Learned estimates of DFT results for materials that may not exist (not calculations).

According to ML-r2SCAN, tetragonal Ga2N4SiZn(211) (#121) has a surface energy γ of 2.59 J/m2.